Rough figures, taken from calculations and perturbed at random

## HfO2 (Pca21), complex of Al in place of one Hf atom and an O vacancy
approximate HSE06 results
(+2/+1) level measured from the valence band maximum: 0.67 eV